Surrogate-model predictions

compound & functional & interfacial work of separation [J m⁻²] \\
\hline
cubic copper(111) grown on hexagonal manganese arsenide (101̄0) & estimated r2SCAN+rVV10 & 1.98 \\
cubic TiIr₃(100) grown on cubic Mo₃Ge(100) & estimated r2SCAN+rVV10 & 4.94 \\